{"compound": "tetragonal NaCd2GaTe4", "space_group": "I-42m, No. 121", "system": "Ga antisite on the Cd site (Ga_Cd)", "method": "ML-r2SCAN+rVV10 with HSE06 band edges", "remark": "further charges may be stable", "charge-state transition level (+/0) referenced to the VBM [eV]": 1.6}
{"compound": "amorphous SiO2/HfO2 stack with an oxide layer whose cations are 75% aluminum and 25% phosphorus", "method": "ML-r²SCAN", "remark": "a learned potential made the glass; this method failed a lab check; the HfO2 is largely crystalline", "threshold-voltage change (ΔVTH) [V]": 0.06}